Machine-learning estimates, not calculations

An Al atom occupying a Si lattice site adjacent to a Sc atom occupying a C lattice site in zinc blende silicon carbide was studied in ML-predicted HSE06 hybrid DFT (remark: shallow levels aren't counted), where its (2+/+) thermodynamic transition level above the valence band edge equals 0.16 eV.
Within estimated HSE06 hybrid DFT, a Mg atom occupying a Ga lattice site adjacent to an Y atom occupying a Ga lattice site in hexagonal gallium(III) nitride (remark: shallow levels aren't counted) is found to have an acceptor ionization energy (0/-) of 0.21 eV.
A Hf atom occupying an Al lattice site adjacent to a Mn atom occupying an Al lattice site in alpha-aluminium oxide was studied in ML-estimated HSE06 hybrid DFT, where its complex binding energy for E<sub>F</sub> at midgap (positive means attraction) equals 0.91 eV.
An Ag atom occupying a W lattice site adjacent to a Zr atom occupying a W lattice site in tungstenite (tungsten disulphide) (space group P6<sub>3</sub>/mmc) was studied in ML-predicted HSE06 hybrid DFT, where its complex binding energy for Ag<sub>W</sub><sup>0</sup> + Zr<sub>W</sub><sup>-</sup> → (Ag<sub>W</sub>–Zr<sub>W</sub>)<sup>-</sup> (positive means attraction) equals 0.67 eV.
An As atom occupying a N lattice site adjacent to a C atom occupying a N lattice site in wurtzite aluminum nitride (space group P6<sub>3</sub>mc) was studied in ML-predicted HSE06 hybrid DFT, where its complex binding energy for E<sub>F</sub> at midgap (positive means attraction) equals 0.11 eV.
Within ML-predicted HSE06 hybrid DFT, Al on Si's site next to Zn on Zr's site in ZrSiO4 (space group I41/amd) is found to have a complex binding energy for Al<sub>Si</sub><sup>-</sup> + Zn<sub>Zr</sub><sup>-</sup> → (Al<sub>Si</sub>–Zn<sub>Zr</sub>)<sup>2-</sup> (positive means attraction) of 0.07 eV.
As migration by the interstitial mechanism in CaF2 (space group Fm-3m) (fluorite-type, charge +1) was studied in ML-estimated HSE06 hybrid DFT, where its migration barrier equals 1.17 eV.
Within estimated HSE06 hybrid DFT, an Al atom occupying a Ga lattice site adjacent to a Cu atom occupying a Ga lattice site in zinc blende gallium(III) arsenide is found to have a complex binding energy for Al<sub>Ga</sub><sup>0</sup> + Cu<sub>Ga</sub><sup>0</sup> → (Al<sub>Ga</sub>–Cu<sub>Ga</sub>)<sup>0</sup> (positive means attraction) of 0 eV.
An As vacancy adjacent to Cu at an interstitial site in cubic boron arsenide was studied in surrogate HSE06 hybrid DFT, where its complex binding energy for neutral pair from neutral constituents (positive means attraction) equals 3.22 eV.
A Hf atom occupying a Be lattice site adjacent to a La atom occupying a Be lattice site in wurtzite beryllia was studied in ML-HSE06 hybrid DFT, where its complex binding energy for neutral pair from neutral constituents (positive means attraction) equals 1.72 eV.
An In atom occupying a Zr lattice site adjacent to a Sr atom occupying a Zr lattice site in monoclinic zirconium oxide was studied in ML-HSE06 hybrid DFT, where its complex binding energy for neutral pair from neutral constituents (positive means attraction) equals 0.85 eV.
A Cu atom occupying a Mg lattice site adjacent to a Li atom occupying a Mg lattice site in cubic magnesia (MgO) (space group Fm-3m) was studied in ML-HSE06 hybrid DFT (remark: shallow levels aren't counted), where its (+/0) thermodynamic transition level above the valence band edge equals 0.17 eV.
Within ML-HSE06 hybrid DFT, a C atom occupying a Si lattice site adjacent to a Zn atom occupying a Si lattice site in quartz (silicon dioxide) (space group P3<sub>2</sub>21) is found to have a complex binding energy for neutral pair from neutral constituents (positive means attraction) of 1.32 eV.
Mn at an interstitial site adjacent to a Si interstitial in diamond cubic silicon (space group Fd-3m) was studied in ML-predicted HSE06 hybrid DFT, where its complex binding energy for E<sub>F</sub> at midgap (positive means attraction) equals 2.13 eV.
Within ML-HSE06 hybrid DFT, a Cu atom occupying a Hf lattice site adjacent to a Mg atom occupying a Hf lattice site in monoclinic ordered Hf<sub>0.5</sub>Zr<sub>0.5</sub>O<sub>2</sub> (space group Pc) (atomically ordered alloy) is found to have a complex binding energy for Cu<sub>Hf</sub><sup>2-</sup> + Mg<sub>Hf</sub><sup>2-</sup> → (Cu<sub>Hf</sub>–Mg<sub>Hf</sub>)<sup>4-</sup> (positive means attraction) of -0.22 eV.
Within ML-HSE06 hybrid DFT, diffusion of In-site W via In vacancies in cubic indium(III) phosphide (InP) (space group F-43m) (zinc-blende, q=-2) is found to have a migration barrier of 2.11 eV.